## Hf3 Na4 S8 in R-3m
ML-r2SCAN shifted to the HSE06 gap results
ideal solar cell efficiency for a 0.5 μm thick absorber with direct absorption only: 8 %

## Co1 La1 O6 Te1 in P-31c
ML-r2SCAN+U shifted to the HSE06 gap results
ideal solar cell efficiency for a 0.5 μm thick absorber with direct absorption only: 0 %